Calculated results with some random noise added

Compound; Symmetry; System; Theory; Remark; Result
SnO2; P42/mnm; Co migration by the interstitial mechanism, rutile, charge +2, unpaired electrons: 3; approximate DFT-r2SCAN; -; migration barrier (along [0 0 1]) 0.23 eV
zinc-blende CdTe; -; interstitial S diffusion, neutral charge state; approximate DFT-HSE06; The final single points moved r2SCAN's barrier by +0.14 eV, so it depends on the k-points, or on which electronic state a run finds; migration barrier (in all three dimensions) 1 eV
zircon-type HfSiO4; -; diffusion of the F(O)-V(O) complex, 3+ charge state; approximate DFT-HSE06; "The guest and the vacancy have formal charges of one sign, so they may repel, and be kept together only by the definition; The r2SCAN search in 324 sites also met a path whose top is at only about 1.7 eV"; migration barrier (in all three dimensions) 1.93 eV
Si; Fd-3m; Sb migration by the vacancy mechanism, diamond-cubic, on Si's site, paired with a vacancy of Si, charge -1; approximate DFT-r2SCAN; -; migration barrier (in all three dimensions) 0.99 eV
C54 TiSi2; -; diffusion of the Zn(Ti)-V(Ti) complex; approximate DFT-r2SCAN; -; migration barrier (along [1 0 -1]) 3.65 eV
rhombohedral YOF; -; interstitial H diffusion, 1+ charge state; approximate DFT-r2SCAN; -; migration barrier (within the (0 0 1) plane) 0.74 eV
θ-Al2O3; -; diffusion of the Sc(Al)-V(Al) complex, 3- charge state; approximate DFT-r2SCAN; -; migration barrier (along [0 1 0]) 2.33 eV
wurtzite GaN; -; diffusion of the Hf(Ga)-V(Ga) complex, 2- charge state; approximate DFT-r2SCAN; -; migration barrier (within the (0 0 1) plane) 2.65 eV
hexagonal La2O3; -; interstitial Sn diffusion, 4+ charge state; approximate DFT-r2SCAN; -; migration barrier (within the (0 0 1) plane) 1.22 eV
ZnSe; F-43m; Ta migration by the interstitial mechanism, zinc-blende, charge +2, unpaired electrons: 3; approximate DFT-r2SCAN; If the spin changes on the way, to 1 unpaired electrons, the barrier in r2SCAN could be as low as 1.30 eV; migration barrier (in all three dimensions) 1.67 eV
zinc-blende GaSb; -; diffusion of the Fe(Ga)-V(Ga) complex, 3- charge state, unpaired electrons: 5; approximate DFT-r2SCAN; -; migration barrier (in all three dimensions) 1.82 eV
Y2O3; Ia-3; Mn migration by the interstitial mechanism, bixbyite, charge +2, unpaired electrons: 5; approximate DFT-r2SCAN; -; migration barrier (in all three dimensions) 0.55 eV
ordered ferroelectric Hf0.5Zr0.5O2; -; interstitial Ga diffusion, 1+ charge state; approximate DFT-r2SCAN; -; migration barrier (along [1 0 0]) 1.54 eV
fluorite-type CaF2; -; interstitial O diffusion, neutral charge state; approximate DFT-HSE06; -; migration barrier (in all three dimensions) 0.06 eV
zinc-blende GaP; -; diffusion of the Sc(Ga)-V(Ga) complex, 3- charge state; approximate DFT-r2SCAN; -; migration barrier (in all three dimensions) 1.53 eV
rhombohedral LiTaO3; -; interstitial Cu diffusion, 2+ charge state, unpaired electrons: 1; approximate DFT-r2SCAN; -; migration barrier (within the (0 0 1) plane) 0.98 eV
SnO; P4/nmm; B migration by the interstitial mechanism, tetragonal, charge +1; approximate DFT-r2SCAN; r2SCAN's barrier changed by +0.57 eV from the smaller supercell to the larger, so it may not be converged in the cell's size; migration barrier (within the (0 0 1) plane) 1.06 eV
garnet Y3Al5O12; -; interstitial Mo diffusion, 3+ charge state, unpaired electrons: 3; approximate DFT-HSE06; -; migration barrier (in all three dimensions) 1.32 eV
polar orthorhombic HfO2; -; interstitial Na diffusion, 1+ charge state; approximate DFT-r2SCAN; 2 of the search's elastic bands or relaxations gave no result, which could hide a lower path; migration barrier (along [0 0 1]) 1.6 eV
TiO2; I41/amd; S migration by the vacancy mechanism, anatase, on O's site, paired with a vacancy of O, charge +2; approximate DFT-r2SCAN; -; migration barrier (in all three dimensions) 1.68 eV
zinc-blende BN; -; interstitial Cu diffusion, 1+ charge state; approximate DFT-r2SCAN; -; migration barrier (in all three dimensions) 0.74 eV
Nb; Im-3m; Ti migration by the vacancy mechanism, bcc, on Nb's site, paired with a vacancy of Nb; approximate DFT-r2SCAN; -; migration barrier (in all three dimensions) 1.17 eV
rock-salt TiN; -; diffusion of the S(N)-V(N) complex; approximate DFT-r2SCAN; -; migration barrier (in all three dimensions) 3.91 eV
rhombohedral LaAlO3; -; interstitial Cu diffusion, 1+ charge state; approximate DFT-HSE06; -; migration barrier (in all three dimensions) 1.48 eV
rutile GeO2; -; interstitial Br diffusion, 1+ charge state; approximate DFT-HSE06; -; migration barrier (along [0 0 1]) 0.84 eV
ordered zinc-blende In0.5Ga0.5As; -; interstitial Mn diffusion, 2+ charge state, unpaired electrons: 5; approximate DFT-HSE06; -; migration barrier (within the (0 0 1) plane) 0.85 eV
rock-salt MgO; -; interstitial P diffusion, 3+ charge state; approximate DFT-r2SCAN; -; migration barrier (in all three dimensions) 1.39 eV
zinc-blende AlAs; -; interstitial Sn diffusion, 2+ charge state; approximate DFT-HSE06; -; migration barrier (in all three dimensions) 0.85 eV